ML estimates for known or invented materials (not calculations):

YNiPt4 (Cmcm) | ML-r2SCAN meta-GGA | minimum unscreened plasma frequency 3.09 eV